Learned estimates of DFT results for materials that may not exist (not calculations)

With ML-r2SCAN meta-GGA, we obtain for ZnZrGa2 in P4/mmm a product of electrical resistivity ρ and carrier mean free path λ of 14.4 ×10⁻¹⁶ Ω m².
Calculations on BiZn2Th5 in I4/mcm, tetragonal with ML-r2SCAN meta-GGA yield a product of electrical resistivity ρ and carrier mean free path λ of 22.7 ×10⁻¹⁶ Ω m².
Calculations on ScZr7Hf5Sb7 in Amm2, orthorhombic with ML-r2SCAN meta-GGA yield a product of electrical resistivity ρ and carrier mean free path λ of 22.4 ×10⁻¹⁶ Ω m².
With ML-r2SCAN meta-GGA, we obtain for PdSn2Ti6 in Fm-3m, cubic a product of electrical resistivity ρ and carrier mean free path λ of 37.7 ×10⁻¹⁶ Ω m².
Calculations on U5S8Au2 in Cm with ML-r²SCAN+rVV10 yield a product of electrical resistivity ρ and carrier mean free path λ of 137 ×10⁻¹⁶ Ω m².
Calculations on Rh12TaMg3 in P4/mmm, tetragonal with ML-r2SCAN meta-GGA yield a product of electrical resistivity ρ and carrier mean free path λ of 8.7 ×10⁻¹⁶ Ω m².
With ML-r2SCAN meta-GGA, we obtain for PdZn3Sr in Pnma, orthorhombic a product of electrical resistivity ρ and carrier mean free path λ of 17.3 ×10⁻¹⁶ Ω m².
Calculations on LuB2 in P6/mmm, hexagonal with ML-r2SCAN meta-GGA yield a product of electrical resistivity ρ and carrier mean free path λ of 10.9 ×10⁻¹⁶ Ω m².